Rough figures, taken from calculations and perturbed at random.

The short answer is that the approximate HSE06 hybrid DFT E$_{b}$ for neutral pair from neutral constituents (positive means attraction) for the La$_{Al}$-O$_{i}$ associate in corundum (Al$_{2}$O$_{3}$) is 0.66 eV.
For reference, the approximate PBE0 E$_{b}$ for H$_{i}$ (q = -1) + O$_{i}$ (q = -2) → (H$_{i}$–O$_{i}$) (q = -3) (positive means attraction) for the H$_{i}$-O$_{i}$ associate in monoclinic HfO$_{2}$ is about -0.2 eV.
For the F$_{O}$-Sn$_{Si}$ associate in quartz (SiO$_{2}$) (No. 154) (remark: the host may rearrange around F_O(0)), the approximate r2SCAN meta-GGA E$_{b}$ for F$_{O}$ (q = 0) + Sn$_{Si}$ (q = 0) → (F$_{O}$–Sn$_{Si}$) (q = 0) (positive means attraction) is 2.55 eV.
According to approximate r2SCAN+rVV10, the separation work for a tetragonal Zr3GeO8(001)/cubic K2PtCl6(100) junction equals about 0.18 J m⁻².
In approximate HSE06 hybrid DFT, the transition level ε(2+/0) measured down from the CBM associated with the H$_{i}$-H$_{i}$ associate in zircon-type ZrSiO$_{4}$ is 2.49 eV.
According to approximate r2SCAN+rVV10 with HSE06 band edges, the E$_{c}$(PbS) - E$_{c}$(AlWO$_{4}$) for the PbS(110)/AlWO$_{4}$(20$\bar{1}$) interface equals about -0.3 eV.
The predicted separation work for IrO$_{2}$(101) covered by Ti$_{6}$O(10$\bar{1}$0), using approximate r2SCAN+rVV10, is 6.43 J m⁻².
Approximate HSE06 hybrid DFT puts the E$_{b}$ for E$_{F}$ at the CBM (positive means attraction) for C on O's site next to interstitial H in alpha-Al2O3 (R-3c) (remark: the host may rearrange around C_O–H_i(-3)) at about -0.44 eV.
The approximate r2SCAN+rVV10 with HSE06 band edges result for the E$_{c}$(SiO$_{2}$) - E$_{c}$(Ga$_{2}$O$_{3}$) of P3221 SiO2(10-10) on R-3c Ga2O3(01-12) is 2.8 eV.
For a system consisting of Al on Zn's site next to Na on Zn's site in zinc-blende ZnS (F-43m), the approximate HSE06 hybrid DFT E$_{b}$ for neutral pair from neutral constituents (positive means attraction) is 3.7 eV.
The ΔSBH for electrons that approximate r2SCAN (VASP, unrelaxed, cells: 4, k points: 2) assigns to P substituting for Si in atomic layer 1 (site 1, coordinated by 1 Ti, 1 Ge and 2 Si) in sample 3 of an amorphous Ti$_{0.50}$(Si,Ge)0.50 contact on Si$_{0.5}$Ge$_{0.5}$ is about -0.21 eV.
The segregation energy from bulk In$_{0.5}$Ga$_{0.5}$As for interfacial Cd occupying Ga or In lattice sites in the In$_{0.5}$Ga$_{0.5}$As/InP(001) heterostructure (1.43×10¹⁴ per cm²), according to approximate HSE06 hybrid DFT, is 0.2 eV.
The entry for Zn migration by the vacancy mechanism in La2O3 (P-3m1, hexagonal, on La's site, paired with a vacancy of La, charge -4) (remark: The guest and the vacancy have formal charges of one sign, so they may repel, and be kept together only by the definition) records the approximate HSE06 hybrid DFT max. E$_{TS}$ over solute jumps as 0.76 eV.
What does approximate HSE06 hybrid DFT give for the E$_{b}$ for neutral pair from neutral constituents (positive means attraction) of the Al$_{Ga}$-Ga$_{i}$ associate in monoclinic Ga$_{2}$O$_{3}$? -0.04 eV.
If approximate r2SCAN meta-GGA is used for vacancy-mediated Pt diffusion on the Ni sublattice in Ni, the resulting vacancy formation energy is 1.22 eV.
As for Zr on In's site next to interstitial O in bixbyite In2O3 (Ia-3), the E$_{b}$ for Zr$_{In}$ (q = +1) + O$_{i}$ (q = +1) → (Zr$_{In}$–O$_{i}$) (q = +2) (positive means attraction) with approximate PBE0 comes out at -0.11 eV.
